Rough figures, taken from calculations and perturbed at random.

For migration of the Pd interstitial in rhombohedral yttrium oxyfluoride (q = 0), the migration energy barrier E_m parallel to the (0 0 1) plane expected from approximate r2SCAN meta-GGA is 1.50 eV.
For the barrier to long-range migration in three dimensions of migration of the Mg interstitial in zinc-blende boron arsenide (q = +2), approximate r2SCAN meta-GGA yields about 1.89 eV.
Evaluating the barrier to long-range migration in three dimensions for diffusion of the S_N-V_N complex in hexagonal boron nitride (q = +2) (remark: The guest and the vacancy have formal charges of one sign, so they may repel, and be kept together only by the definition; At the highest saddle the closed shell isn't the lowest electronic state) with approximate HSE06 hybrid DFT gives 5.0 eV.
The short answer is that the approximate r2SCAN meta-GGA migration energy (E_m) parallel to [1 0 0] for migration of the K interstitial in polar orthorhombic hafnium dioxide (q = +1) is about 1.60 eV.
According to approximate HSE06 hybrid DFT, the barrier to long-range migration in three dimensions for As migration by the interstitial mechanism in TiO2 (I41/amd, anatase, charge +5) equals 1.52 eV.
The migration energy barrier E_m parallel to the (0 0 1) plane for Fe migration by the interstitial mechanism in La2O3 (P-3m1, hexagonal, charge +3, unpaired electrons: 5) (remark: The lowest form's or the saddle's largest moves, in the smaller cell and then in HSE06, add up to over 0.8 Å, so HSE06's value is less sure), according to approximate r2SCAN meta-GGA, is about 1.07 eV.
As for Al migration by the interstitial mechanism in SnO2 (P42/mnm, rutile, charge +3), the migration energy (E_m) parallel to [0 0 1] with approximate HSE06 hybrid DFT comes out at 0.0 eV.
The entry for migration of the K interstitial in orthorhombic yttrium trifluoride (q = +1) records the approximate r2SCAN meta-GGA migration energy (E_m) parallel to [0 1 0] as 0.40 eV.
With approximate r2SCAN meta-GGA, the migration energy (E_m) parallel to [0 0 1] for migration of the P interstitial in rutile stannic oxide (q = +3) (remark: At the lowest form or the saddle a carrier is only weakly bound, and spreads over much of the supercell) is about 2.0 eV.
